According to ML-r2SCAN+D3, amorphous As21Sb28Si13Ge34Se4 (remark: a learned potential made the glass) has an E_form of 0.00 eV/atom.

At the ML-r2SCAN level, AlSi on amorphous HfSiO4 with 2 O/nm² between them (remark: a learned potential made the glass; this method failed a lab check) shows an effective work function of 3.97 eV.

At the ML model of a learned potential level, amorphous Sb51Al37Y12 oxide shows a ρ of 4.25 g/cc.

According to ML-r2SCAN+D3, amorphous Sb16Si3Se81 (remark: a learned potential made the glass) has an E_form of -0.04 eV/atom.

At the ML-r2SCAN+rVV10 level, C9H20Cl2Mo2O5Pt (P-1) shows an estimated energy band gap of 2.51 eV.

At the ML-r2SCAN+rVV10 level, 1L-GeSe/AuIn2(111) shows an energy per unit area to separate the interface into unrelaxed slabs of 0.65 J/m^2.

At the ML-r2SCAN with HSE06 band edges level, Sb incorporated on the Si sublattice (SbSi) in Cu2CdSiSeS3 (Cm) (defect formation energy minimized over growth conditions) (remark: further charges may be stable) shows a defect formation energy at mid-gap of 1.47 eV.

At the ML model of a dielectric-dependent hybrid with spin–orbit coupling level, the KNbO3/PbZr0.75Ti0.25O3 heterojunction (substrate: BaSnO3(001)) (remark: this method failed a lab check) shows a VBO (KNbO3 relative to PbZr0.75Ti0.25O3) of -0.51 eV.